Q: What is the ML-estimated average volume per atom of Cs$_3$Bi$_{1.1}$Sb$_{0.9}$Br$_9$?
A: 39 Å³.

Q: What is the ML-estimated formation enthalpy per atom of Fe1 S3 Tb1?
A: -1.46 eV/atom.

Q: What is the ML-estimated formation enthalpy per atom of KB?
A: 0.10 eV/atom.

Q: What is the ML-estimated refractive index of Ge1 Mn1 O6 Sr1 Ti1?
A: 2.0.

Q: What is the ML-estimated band-gap energy of GeS4Hg2?
A: 1.5 electronvolts.

Q: What is the ML-estimated Poisson's ratio of La1 Ni8 P8 Pr3?
A: 0.26.

Q: What is the ML-estimated Young's modulus of Er1 Ge1 Li1?
A: 120 GPa.